Predictions of a model fitted to DFT (not first-principles results).

formula; space group; case; theory; remark; result
Cu3Au(111) on TiAl-ended Ti3AlC(111) (antiperovskite structure); -; -; ML-r2SCAN+rVV10; this method failed a lab check; work of separation 3.84 J/m²
Na2KSbF6; R3, #146; -; ML-PBE0; -; static dielectric constant 7.4
Be4SrO5; P21/c, #14; -; ML-HSE06; -; predicted band gap 6.49 eV
HgSr2BaTe4; Fmmm, #69; temperature: 300; ML-r2SCAN+rVV10; -; mean lattice thermal conductivity with one isotope of each element at 300 K by the Boltzmann equation in r2SCAN 0.89 W/(m K)
monolayer GaTe on Zn(0001); -; -; ML-r2SCAN+rVV10; -; unrelaxed work of separation 0.35 J/m²
monoclinic Ga2Se3 (010)/PbFCl-type NdSF (001) stack; -; -; ML-r2SCAN+rVV10; this method failed a lab check; work of separation 0.65 J/m²
a-Te0.35As0.28Sb0.15Ge0.14Se0.08; -; -; an ML model of a learned potential; -; density 5.29 g/cm³
a-Se0.55Ge0.27Si0.18; -; -; ML-r2SCAN with HSE06's shift; "a learned potential made the glass; this method failed a lab check"; predicted Tauc gap 1.38 eV